A fitted model's guesses for materials that may not exist (not simulated directly)

According to ML-r2SCAN shifted to the HSE06 gap, Ba10Y3Al3Cl19F19 (R-3, No. 148) has an optical constant n at 589 nm of 1.67.
According to ML-r2SCAN shifted to the HSE06 gap+SOC, Ra4SbAsI2 (P2/m, No. 10) has an optical constant n at 589 nm of 2.79.
According to ML-r2SCAN+rVV10 shifted to the HSE06 gap, CaH2Ge10O4F12 (P-1, No. 2) has an optical constant n at 589 nm of 1.90.
At the ML-r2SCAN shifted to the HSE06 gap level, Rb4V2O7 (Im-3m, No. 229) shows an optical constant n at 589 nm of 1.77.
According to ML-r2SCAN+rVV10 shifted to the HSE06 gap, Al(NH3)2F3 (C2/m) has an optical constant n at 589 nm of 1.46.
At the ML-r2SCAN shifted to the HSE06 gap+SOC level, Cs4Na2Li2AgAs2Os (P2_1/c, No. 14) shows an optical constant n at 589 nm of 2.90.
At the ML-r2SCAN+U shifted to the HSE06 gap level, Mn6Al2WOF20 (P-3m1, No. 164) shows an optical constant n at 589 nm of 1.55.
At the ML-r2SCAN+U+rVV10 shifted to the HSE06 gap level, Tl2VBr5F (I4mm, No. 107) shows an optical constant n at 589 nm of 2.53.